Machine-learning estimates, not calculations

Crystal; Method; Remark; Work of separation W_sep [J/m²]
film of Cu(111) on AlGaN2(100) [wurtzite (11-20)]; ML-predicted r²SCAN+rVV10; this method failed a lab check: work of separation; 1.79
film of Hf2Si(101) on FeCo(110); ML-predicted r²SCAN+rVV10; -; 3.7
film of PdCu3(100) on ZnTe(110); ML-predicted r²SCAN+rVV10; this method failed a lab check: work of separation; 1.38
film of YB6(110) on KMgF3(100); ML-predicted r²SCAN+rVV10; this method failed a lab check: work of separation; 1.01
film of bcc W(110) on ZnTiO3(10-14); ML-predicted r²SCAN+rVV10; this method failed a lab check: work of separation; 2.15
film of ScB2(10-11) on Ir4Si5(001); ML-predicted r²SCAN+rVV10; -; 3.18
Fm-3m NaCl(100) on P63/mmc BaAgSb(11-20); ML-predicted r²SCAN+rVV10; -; 0.36
film of TaRu(101) on Cu3Ge(100); ML-predicted r²SCAN+rVV10; -; 3.66
Pnma CoB(001) on P63/mmc Co(10-10); ML-predicted r²SCAN+rVV10; -; 4.03
film of ZrTe3(001) on YIr2(100); ML-predicted r²SCAN+rVV10; -; 1.77
Pm-3m TiRe(100) on F-43m CuI(100); ML-predicted r²SCAN+rVV10; this method failed a lab check: work of separation; 1.83
film of Ru(0001) on CaSb2O6(10-11); ML-predicted r²SCAN+rVV10; this method failed a lab check: work of separation; 1.74
film of Co2MnGa(110) on TiB(101); ML-predicted r²SCAN+rVV10; -; 4.28
P6/mmm CoSn(10-10) on P4mm PbTiO3(100); ML-predicted r²SCAN+rVV10; this method failed a lab check: work of separation; 1.35
film of Ni3B(011) on Ca2Ge(011); ML-predicted r²SCAN+rVV10; this method failed a lab check: work of separation; 2.69
film of Li(110) on Zr3O(10-11); ML-predicted r²SCAN+rVV10; -; 1.72
film of NdCd(100) on LaCuO3(01-12); ML-predicted r²SCAN+rVV10; -; 6.34
film of ZnAs2(100) on Cu3TaS4(100); ML-predicted r²SCAN+rVV10; -; 0.63
film of Hf3Ge(110) on CeO2(110); ML-predicted r²SCAN+rVV10; this method failed a lab check: work of separation; 3.46
P-3m1 Co2AlSi2(11-20) on I4/mmm Pt2Si(112); ML-predicted r²SCAN+rVV10; -; 3.07
film of CuSe2(010) on MgAl2C2(0001); ML-predicted r²SCAN+rVV10; this method failed a lab check: work of separation; 0.94
film of Sc2C(10-10) on SiGe(110); ML-predicted r²SCAN+rVV10; this method failed a lab check: work of separation; 3.18
film of CaPtO3(010) on Ba3P4(010); ML-predicted r²SCAN+rVV10; -; 2.74
Im-3m W(110) on P4/mmm FePt(001); ML-predicted r²SCAN+rVV10; -; 5.73